Crystal; Functional; Remark; n-SBH [eV]
tetragonal FePd(101)/orthorhombic SiSe2(010) interface; ML-r²SCAN+rVV10 with HSE06 band edges; this method failed a lab check; 0.9
P6/mmm TaB2(0001) on P3121 Se(10-10); ML-r²SCAN+rVV10 with HSE06 band edges; this method failed a lab check; 1.2
tetragonal Nb5Ge3(101)/hexagonal MoTe2(0001) interface; ML-r²SCAN+rVV10 with HSE06 band edges; this method failed a lab check; 0.4
NaCl-type TbTe(100)/TiO2(100) (P4_2/mnm) interface; ML-r²SCAN+rVV10 with HSE06 band edges; "this method failed a lab check; 4f levels left out"; 0.4
trigonal SiTe2(0001)/rock-salt MgO(100) interface, coincidence cell 2; ML-r²SCAN+rVV10 with HSE06 band edges; this method failed a lab check; 5.1
Fm-3m Au(110) on P21/m HfSe3(001); ML-r²SCAN+rVV10 with HSE06 band edges; this method failed a lab check; 0.2
orthorhombic LaRh(111)/tetragonal AgAlSe2(103) interface; ML-r²SCAN+rVV10 with HSE06 band edges; this method failed a lab check; 0.6
cubic ScAl3(111)/cubic SnF3(100) interface; ML-r²SCAN+rVV10 with HSE06 band edges; this method failed a lab check; 0.9
Pm-3m RuAl(100) on Pnma ScAlO3(110); ML-r²SCAN+rVV10 with HSE06 band edges; this method failed a lab check; 2.9
orthorhombic Cu2SnTe3(121)/γ-Bi2MoO6(100) interface; ML-r²SCAN+rVV10 with HSE06 band edges; this method failed a lab check; 0.2
Fd-3m YNi2(111) on Fm-3m Na2O(111), fit 2; ML-r²SCAN+rVV10 with HSE06 band edges; this method failed a lab check; 0.3
L12 NbRh3(100)/rhombohedral CuAlO2(01-12) interface; ML-r²SCAN+rVV10 with HSE06 band edges; this method failed a lab check; 1.5
tetragonal NbTe4(100)/tetragonal YPO4(110) interface; ML-r²SCAN+rVV10 with HSE06 band edges; this method failed a lab check; 4.2
P63/mmc Be(10-10) on R-3m MgCN2(01-12); ML-r²SCAN+rVV10 with HSE06 band edges; this method failed a lab check; 2.2
P-3m1 Ta2C(0001) on P63mc CdS(10-10); ML-r²SCAN+rVV10 with HSE06 band edges; this method failed a lab check; 0.1
fcc Cu(110)/tetragonal AgInSe2(101) interface, coincidence cell 2; ML-r²SCAN+rVV10 with HSE06 band edges; this method failed a lab check; -0.1
hexagonal Ti(0001)/SiC(110) (F-43m) interface; ML-r²SCAN+rVV10 with HSE06 band edges; this method failed a lab check; 0.4
P4/mmm FePt(100) on Fm-3m CaTe(100); ML-r²SCAN+rVV10 with HSE06 band edges; this method failed a lab check; 0.8
orthorhombic PdSi(111)/monoclinic Cu2GeSe3(010) interface; ML-r²SCAN+rVV10 with HSE06 band edges; this method failed a lab check; 0.1
Im-3m Mo(100) on I-42d CdSiAs2(110); ML-r²SCAN+rVV10 with HSE06 band edges; this method failed a lab check; 0.8
rhombohedral Ni3Se2(10-11)/orthorhombic GeS(100) interface; ML-r²SCAN+rVV10 with HSE06 band edges; this method failed a lab check; 0.9
Pm-3m NbRh3(110) on P21/c Ca3WO6(010); ML-r²SCAN+rVV10 with HSE06 band edges; this method failed a lab check; 0.8
trigonal Ta2C(01-11)/cubic SiC2N4(110) interface; ML-r²SCAN+rVV10 with HSE06 band edges; this method failed a lab check; 3.0
fcc Pt(111)/tetragonal Ga2AsP(100) [zincblende (110)] interface; ML-r²SCAN+rVV10 with HSE06 band edges; this method failed a lab check; 0.9
P6222 NbGe2(10-10) on I4/mmm PbF4(001); ML-r²SCAN+rVV10 with HSE06 band edges; this method failed a lab check; -0.1
hexagonal Nd(0001)/cubic GaAs(110) interface; ML-r²SCAN+rVV10 with HSE06 band edges; "this method failed a lab check; 4f levels left out"; 0.6
tetragonal Ti5Si4(001)/tetragonal BaSrTi2O6(100) [perovskite (110)] interface, coincidence cell 3; ML-r²SCAN+rVV10 with HSE06 band edges; this method failed a lab check; 0.1
monoclinic TaSb2(001)/α-GaGeTe(0001) interface; ML-r²SCAN+rVV10 with HSE06 band edges; this method failed a lab check; 0.3
tetragonal TaAs(001)/chalcopyrite CaGeN2(001) interface; ML-r²SCAN+rVV10 with HSE06 band edges; this method failed a lab check; 1.9
tetragonal HfH2(101)/tetragonal KInTe2(100) interface; ML-r²SCAN+rVV10 with HSE06 band edges; this method failed a lab check; 0.0
cubic Mo3Si(110)/cubic In2O3(110) interface; ML-r²SCAN+rVV10 with HSE06 band edges; this method failed a lab check; -0.4
cubic TaN(100)/trigonal Hf2N2S(0001) interface; ML-r²SCAN+rVV10 with HSE06 band edges; this method failed a lab check; 0.0